Predictions of a model fitted to DFT (not calculations):

1. MgAu(100) deposited on LiTl(100), fit 4: ML-r²SCAN+rVV10 (remark: this method failed a lab check) ideal work of separation (W_sep) 1.80 J/m²
2. Fm-3m Xe(100) on P-6m2 GaSe(0001), fit 2: ML-r²SCAN+rVV10 (remark: this method failed a lab check) ideal work of separation (W_sep) 0.14 J/m²
3. AlAs(110) deposited on FeAs2(101): ML-r²SCAN+rVV10 (remark: this method failed a lab check) ideal work of separation (W_sep) 1.37 J/m²
4. I4/mmm CaO2(001) on Pna21 ZnCl2(110): ML-r²SCAN+rVV10 (remark: this method failed a lab check) ideal work of separation (W_sep) 0.37 J/m²
5. In4Se3(010) deposited on TiO2(110) [P42/mnm], fit 2: ML-r²SCAN+rVV10 (remark: this method failed a lab check) ideal work of separation (W_sep) 0.42 J/m²
6. I41/amd Mo2N(101) on F-43m AlP(110): ML-r²SCAN+rVV10 (remark: this method failed a lab check) ideal work of separation (W_sep) 3.16 J/m²
7. P42/mnm MoO2(101) on P-3m1 Rb2PtC2(11-20): ML-r²SCAN+rVV10 (remark: this method failed a lab check) ideal work of separation (W_sep) 0.99 J/m²
8. TiN(100) deposited on PtAl(100): ML-r²SCAN+rVV10 (remark: this method failed a lab check) ideal work of separation (W_sep) 1.66 J/m²
9. WC(11-20) deposited on Al(100), fit 4: ML-r²SCAN+rVV10 (remark: this method failed a lab check) ideal work of separation (W_sep) 3.78 J/m²
10. Sb2Se3(100) deposited on RuP2(010): ML-r²SCAN+rVV10 (remark: this method failed a lab check) ideal work of separation (W_sep) 0.64 J/m²
11. BaSnO3(100) deposited on Pr2O2S(0001): ML-r²SCAN+rVV10 (remark: this method failed a lab check) ideal work of separation (W_sep) 1.44 J/m²
12. Ca2ZnN2(001) deposited on BAs(110): ML-r²SCAN+rVV10 (remark: this method failed a lab check) ideal work of separation (W_sep) 0.69 J/m²